Learned estimates of DFT results (not simulated directly)

When glassy (Sc₂O₃)₀.₅₀₄(SiO₂)₀.₄₉₆ is calculated with ML-r2SCAN meta-GGA (remark: a learned potential made the glass), the estimated band gap Eg including band-tail states is 4.25 eV.
When glassy Si₂₆Se₂₆S₄₈ (at.%) is calculated with ML-r2SCAN+D3 (remark: a learned potential made the glass), the estimated gap without tail states is 2.63 eV.
We ran ML-r2SCAN+D3 on glassy Ge₅Sb₂₃S₇₂ (at.%) (remark: a learned potential made the glass) and found that its estimated gap without tail states is 1.62 eV.
When glassy Si₀.₄₇Al₀.₃₈Ta₀.₁₅O₁.₃₇N₀.₃₄ is calculated with ML-HSE06 hybrid DFT (remark: a learned potential made the glass), the estimated band gap Eg including band-tail states is 4.00 eV.
When amorphous Al48Si27Ti18Ca7 oxide is calculated with ML-r2SCAN meta-GGA (remark: a learned potential made the glass), the estimated band gap Eg including band-tail states is 3.24 eV.
When amorphous As15Sb16Ge11Se58 is calculated with ML-HSE06 hybrid DFT (remark: a learned potential made the glass), the estimated gap without tail states is 2.14 eV.
When glassy Ge₁₀Si₁₃As₂₀Te₅₇ (at.%) is calculated with ML-HSE06 hybrid DFT (remark: a learned potential made the glass), the estimated gap without tail states is 1.47 eV.
When glassy La₀.₆₃Si₀.₃₇O₁.₃₁N₀.₂₅ is calculated with ML-r2SCAN meta-GGA (remark: a learned potential made the glass), the estimated band gap Eg including band-tail states is 3.42 eV.
We ran ML-r2SCAN+D3 on glassy Ga₂₄Ge₃₇Te₃₉ (at.%) (remark: a learned potential made the glass) and found that its estimated gap without tail states is 1.23 eV.
When amorphous Si–Y–Ta–O–N (20.7 at.% Si, 9.4 at.% Y, 6.2 at.% Ta, 49 at.% O and 14.6 at.% N) is calculated with ML-HSE06 hybrid DFT (remark: a learned potential made the glass), the estimated band gap Eg including band-tail states is 4.04 eV.
We ran ML-HSE06 hybrid DFT on glassy (SiO₂)₀.₆₈₄(La₂O₃)₀.₁₇₈(Y₂O₃)₀.₁₃₈ (remark: a learned potential made the glass) and found that its estimated band gap Eg including band-tail states is 5.76 eV.
We ran ML-HSE06 hybrid DFT on glassy Si₀.₉₅Mg₀.₀₅O₁.₅₂N₀.₂₉ (remark: a learned potential made the glass) and found that its estimated band gap Eg including band-tail states is 4.99 eV.
We ran ML-HSE06 hybrid DFT on glassy Si₀.₆₈Ta₀.₂₃Ti₀.₀₉O₁.₃₁N₀.₅₄ (remark: a learned potential made the glass) and found that its estimated band gap Eg including band-tail states is 3.23 eV.
When amorphous P–La–O (25.1 at.% P, 4.8 at.% La and 70.1 at.% O) is calculated with ML-HSE06 hybrid DFT (remark: a learned potential made the glass), the estimated band gap Eg including band-tail states is 5.74 eV.
When amorphous Al63La26Si11 oxide is calculated with ML-HSE06 hybrid DFT (remark: a learned potential made the glass), the estimated band gap Eg including band-tail states is 5.39 eV.
We ran ML-HSE06 hybrid DFT on amorphous Si59Mg31Y10 oxide (remark: a learned potential made the glass) and found that its estimated band gap Eg including band-tail states is 5.61 eV.